# Learned estimates of DFT results

Calculations on BaZrAs2 (I-42d) with ML-r²SCAN + spin-orbit coupling yield a magnitude of the conduction-band spin splitting of 0.3 meV.
With ML-r²SCAN+rVV10, we obtain for Co25Ti4 (#217) a reflectivity for light of wavelength 650 nm of 61.0 %.